Machine-learning estimates, not calculations

{"compound": "I-42m V3S (110)/Pnma PdSi (111)", "method": "estimated r2SCAN+rVV10", "work of separation [J/m²]": 2.77}
{"compound": "P4/mmm MnPd (110)/F-43m ZnSe (110)", "method": "estimated r2SCAN+rVV10", "remark": "this method failed a lab check: work of separation", "work of separation [J/m²]": 1.3}